Machine-learning estimates, not calculations

{"compound": "4H-SiC", "system": "nearest-neighbor pair of interstitial O and an Y atom occupying a C site", "method": "estimated HSE06", "fixed-charge binding energy (q = +1) [eV]": 1.92}